Surrogate-model predictions

formula	theory	remark	work of separation [J m⁻²]
CoPt (100) [P4/mmm] on Y$_{4}$C$_{5}$ (110) [Pbam]	estimated r2SCAN+rVV10	-	3.2
Ni$_{3}$Se$_{2}$ (11$\bar{2}$0) [R32] on YPt$_{3}$ (100) [Pm$\bar{3}$m]	estimated r2SCAN+rVV10	-	3.33
Al (110) [Fm$\bar{3}$m] on ZrSe$_{3}$ (101) [P2$_{1}$/m]	estimated r2SCAN+rVV10	this method failed a lab check: work of separation	1.1
F-43m NbFeSb(110) on Fd-3m ZnFe2O4(100)	estimated r2SCAN+rVV10	-	2.56
Fm-3m ScB12(100) on P63/mcm Ti5Si3(10-10)	estimated r2SCAN+rVV10	-	4.93
Hf$_{3}$Te$_{2}$ (001) [I4/mmm] on Mg (0001) [P6$_{3}$/mmc]	estimated r2SCAN+rVV10	-	0.49
Ti$_{5}$Si$_{4}$ (100) [P4$_{1}$2$_{1}$2] on KN$_{3}$ (100) [I4/mcm]	estimated r2SCAN+rVV10	this method failed a lab check: work of separation	1.09
HgPo (110) [Fm$\bar{3}$m] on Cu$_{3}$Au (100) [Pm$\bar{3}$m]	estimated r2SCAN+rVV10	-	2.13
rhombohedral BaSnF6 (10-10) covered by cubic RbCl (100)	estimated r2SCAN+rVV10	-	0.26
P-3m1 Sc2C(0001) on Fm-3m Co(111)	estimated r2SCAN+rVV10	-	3.58
interface between Rh (111) and WO$_{2}$ (100)	estimated r2SCAN+rVV10	this method has passed no lab check, and failed one on pairs that react	2.23
I41/amd Mo2N(101) on P-62m Pt2Ge(11-21)	estimated r2SCAN+rVV10	-	4.57
Cr (110) [Im$\bar{3}$m] on Gd$_{2}$BiO$_{2}$ (001) [I4/mmm]	estimated r2SCAN+rVV10	-	2.73
Co (100) [Fm$\bar{3}$m] on RbDyO$_{2}$ (0001) [R$\bar{3}$m]	estimated r2SCAN+rVV10	this method failed a lab check: work of separation	0.4
ScSe (100) [Fm$\bar{3}$m] on Pd$_{2}$B (010) [Pnnm]	estimated r2SCAN+rVV10	-	1.91
Au (100) [Fm$\bar{3}$m] on TiIr$_{3}$ (111) [Pm$\bar{3}$m]	estimated r2SCAN+rVV10	-	3.27
Fm-3m ThN(100) on Fm-3m Pt(100)	estimated r2SCAN+rVV10	-	4.14
LiGa (110) [Fd$\bar{3}$m] on PdAs$_{2}$ (110) [Pa$\bar{3}$]	estimated r2SCAN+rVV10	-	1.65
Co$_{2}$MnGa (100) [Fm$\bar{3}$m] on BaSnO$_{3}$ (100) [Pm$\bar{3}$m]	estimated r2SCAN+rVV10	this method failed a lab check: work of separation	2.94
HoN (100) [Fm$\bar{3}$m] on HfO$_{2}$ (001) [P4$_{2}$/nmc]	estimated r2SCAN+rVV10	-	1.64
interface between Mg (0001) and B-ended W$_{2}$B (001)	estimated r2SCAN+rVV10	this method has passed no lab check, and failed one on pairs that react	2.4
LuTaO$_{4}$ (010) [P2/c] on Bi$_{2}$O$_{2}$Se (101) [I4/mmm]	estimated r2SCAN+rVV10	-	0.37
interface between Ru (0001) and YTaO$_{4}$ ($\bar{1}$11)	estimated r2SCAN+rVV10	this method failed a lab check: a work of adhesion's change between two substrates	1.24
Ni$_{3}$C (11$\bar{2}$3) [R$\bar{3}$c] on Fe$_{2}$B (001) [I4/mcm]	estimated r2SCAN+rVV10	-	4.55
P4/mmm MnPt(001) on Fm-3m PbSe(100)	estimated r2SCAN+rVV10	this method failed a lab check: work of separation	1.84
HfRu (111) [Pm$\bar{3}$m] on AgCl (100) [Fm$\bar{3}$m]	estimated r2SCAN+rVV10	this method failed a lab check: work of separation	2.34
interface between Be (0001) and CaF$_{2}$ (111)	estimated r2SCAN+rVV10	this method failed a lab check: a work of adhesion's change between two substrates	0.43
CoB (110) [Pnma] on Er$_{2}$O$_{2}$Se (01$\bar{1}$1) [P$\bar{3}$m1]	estimated r2SCAN+rVV10	this method failed a lab check: work of separation	1.66
P6322 Ni3N(0001) on C2/m TiO(001)	estimated r2SCAN+rVV10	-	3.62
Fm-3m Co2MnSi(111) on Pbam Pb3O4(110)	estimated r2SCAN+rVV10	this method failed a lab check: work of separation	1.97
BaZrO$_{3}$ (100) [Pm$\bar{3}$m] on RbErS$_{2}$ (0001) [R$\bar{3}$m]	estimated r2SCAN+rVV10	-	0.38
Fm-3m Pb(100) on Fm-3m NbN(100)	estimated r2SCAN+rVV10	-	1.05